{"formula": "amorphous Ge38As5S27Te30", "xc": "ML-r2SCAN+rVV10", "remark": "a learned potential made the glass", "density [g/cm3]": 4.48}
{"formula": "C12H10Cl2HgN2O4", "sg": "P-1, No. 2", "xc": "ML-r2SCAN+rVV10", "electron effective mass [mₑ]": 4.7}